Cs2LiF4 in P1 by ML-DFT-r2SCAN → vibrational Helmholtz free energy at 50 K 32.9 meV atom⁻¹
langasite Ba3Fe3TaSi2O14 by ML-r²SCAN+U → vibrational Helmholtz free energy at 50 K 69.5 meV atom⁻¹
Zr2V3Ru in P6_3/mmc by ML-DFT-r2SCAN → vibrational Helmholtz free energy at 50 K 34.9 meV atom⁻¹
Ba3Ni4Ga2 in C2/m by ML-DFT-r2SCAN → vibrational Helmholtz free energy at 50 K 21.4 meV atom⁻¹
AcBS3 in P-1 by ML-DFT-r2SCAN → vibrational Helmholtz free energy at 50 K 51.3 meV atom⁻¹
Cs3ZnBr5 in I4/mcm by ML-r²SCAN+U+rVV10 → vibrational Helmholtz free energy at 50 K 12.3 meV atom⁻¹
Pt3S4 in Fd-3m by ML-DFT-r2SCAN → vibrational Helmholtz free energy at 50 K 42.7 meV atom⁻¹
Cu2HgCl4 in I-42m by ML-r²SCAN+rVV10 → vibrational Helmholtz free energy at 50 K 24.1 meV atom⁻¹
BiAlV2O8 in P-3m1 by ML-DFT-r2SCAN → vibrational Helmholtz free energy at 50 K 74.1 meV atom⁻¹
Sr6Mg3Tl3Ge2I13 in P1 by ML-r²SCAN+rVV10 → vibrational Helmholtz free energy at 50 K 14.0 meV atom⁻¹
Ca2La2O5 in Pbam by ML-DFT-r2SCAN → vibrational Helmholtz free energy at 50 K 48.1 meV atom⁻¹
C10H6CoN6KO8 in P-1 by ML-r²SCAN+rVV10 → vibrational Helmholtz free energy at 50 K 166.4 meV atom⁻¹
SrTiGePbO6 in P21/m by ML-DFT-r2SCAN → vibrational Helmholtz free energy at 50 K 60.6 meV atom⁻¹
NaSb(PO4)2 in R-3 by ML-DFT-r2SCAN → vibrational Helmholtz free energy at 50 K 89.8 meV atom⁻¹
Cs4K2BiAs in P-6m2 by ML-r²SCAN+rVV10 → vibrational Helmholtz free energy at 50 K 9.0 meV atom⁻¹
Ba5Am2O10 in Cc by ML-DFT-r2SCAN → vibrational Helmholtz free energy at 50 K 42.4 meV atom⁻¹
Hf4GeP in P4/mcc by ML-DFT-r2SCAN → vibrational Helmholtz free energy at 50 K 30.5 meV atom⁻¹
ordered Zr0.75Ti0.25As2S7 in Cmc2_1 by ML-r²SCAN+rVV10 → vibrational Helmholtz free energy at 50 K 41.8 meV atom⁻¹
CoNi in Pm-3m by ML-DFT-r2SCAN → vibrational Helmholtz free energy at 50 K 37.7 meV atom⁻¹
Ba3HfF10 in Cmcm by ML-DFT-r2SCAN → vibrational Helmholtz free energy at 50 K 42.3 meV atom⁻¹
GdTaO4 in C2/c by ML-DFT-r2SCAN → vibrational Helmholtz free energy at 50 K 65.7 meV atom⁻¹
Bi2GeO5 in Pnnm by ML-DFT-r2SCAN → vibrational Helmholtz free energy at 50 K 58.3 meV atom⁻¹
Tl2Sb2(C2O4)F6 in C2/c by ML-DFT-r2SCAN → vibrational Helmholtz free energy at 50 K 66.6 meV atom⁻¹
VFe2Ni6Pt2Rh2 in P4/mmm by ML-DFT-r2SCAN → vibrational Helmholtz free energy at 50 K 34.1 meV atom⁻¹